Surrogate-model predictions.

Task: estimate the ML-DFT (LDA) result for a ReLa(21-30) slab [P6_3/mmc].
Answer: work function 2.92 eV